CuNi (space group #65), (021) slab; ML-r²SCAN; work function φ: 4.8 eV
a-W0.51B0.33N0.16 (2.087 g/cc); ML-r2SCAN+rVV10 (remark: a learned potential made the glass); formation energy per atom (E_form): 0.1 eV atom⁻¹
monolayer HfS2 on Bi(01-12); ML-r2SCAN+rVV10 with HSE06 band edges (remark: this method failed a lab check); Schottky barrier to the conduction band: 0.3 eV
Mn4Ag3BSb6PbO25 (space group #5); ML-r2SCAN+U and HSE06; ε_s: 14
amorphous La45S40Sc15 oxide; ML-HSE06 (remark: a learned potential made the glass); estimated band gap including tail states: 5.5 eV
Cu2Mg6Th3Si5 (space group #139); ML-r²SCAN; estimated band gap E_g: 0.0 eV
Nb (space group #229), dilute W impurity; ML-r²SCAN; solution enthalpy referenced to the pure solute element: 0.0 eV
Fe2GeF6 (space group P42/mnm); ML-HSE06; optical permittivity ε_opt: 2.6
a-W0.45Al0.23Y0.22Pb0.1O2.125; ML-r2SCAN+rVV10 (remark: a learned potential made the glass); modulus of elasticity: 54 GPa
Ca2Lu2O5 (space group #33), Vac_O^×, O-rich; ML-r²SCAN; E_form: 6.8 eV
orthorhombic As2O5(110)/tetragonal AlGaAs2(112) [zincblende (110)] heterointerface; ML-r2SCAN+rVV10 with HSE06 band edges; valence-band offset (As2O5 minus AlGaAs2): -3.0 eV
CdS/GaAsP (P content 56.25%) heterojunction on a (110) Ge substrate; ML-HSE06 + spin-orbit coupling (remark: this method failed a lab check); valence-band offset (CdS minus GaAs0.4375P0.5625): -1.1 eV
KTaO3/NaNbO3 heterojunction on a (001) NaSbO3 substrate; an ML model of a dielectric-dependent hybrid + spin-orbit coupling (remark: this method failed a lab check); conduction-band offset (NaNbO3 minus KTaO3): -0.3 eV
In2CaO4 (space group #62); ML-r2SCAN, quasi-harmonic to first order; mean linear thermal expansion coefficient at 300 K from r2SCAN: 11 ×10⁻⁶ K⁻¹
amorphous Al2O3–largely disordered Ta3Sr interface; ML-r²SCAN (remark: a learned potential made the glass; this method failed a lab check); metal gate effective work function: 3.3 eV
Li4Ag2Bi3P3 (space group R-3m); ML-r2SCAN+rVV10; estimated band gap E_g: 0.0 eV